# Approximate values from a learned model for known or invented materials (not calculations)

With ML-r²SCAN+U, we obtain for orthorhombic SnVO4 [No. 31] (temperature: 300 K) a κph ∥ c of 10.5 W/mK.
Calculations on Mg2HgZn2Te5 [I-4m2] (at 300 K) with ML-r²SCAN+rVV10 yield a κph ∥ c of 1.04 W/mK.
Calculations on monoclinic potassium plumbite [No. 15] (temperature: 300 K) with ML-DFT (r2SCAN) yield a κph ∥ c of 1.67 W/mK.
Calculations on rhombohedral NiPt4(AsO4)6 [No. 148] (temperature: 300 K) with ML-DFT (r2SCAN) yield a κph ∥ c of 4.4 W/mK.
With ML-r²SCAN+U, we obtain for rhombohedral Fr3Fe2F9 [No. 148] (temperature: 300 K) a κph ∥ c of 0.70 W/mK.
With ML-DFT (r2SCAN), we obtain for tetragonal Zr2Tc2BiRhO11 [No. 114] (temperature: 300 K) a κph ∥ c of 2.22 W/mK.
Calculations on orthorhombic MgBi2V2O9 [No. 36] (temperature: 300 K) with ML-DFT (r2SCAN) yield a κph ∥ c of 1.49 W/mK.
With ML-r²SCAN+rVV10, we obtain for tetragonal barium triselenide [No. 113] (temperature: 300 K) a κph ∥ c of 1.26 W/mK.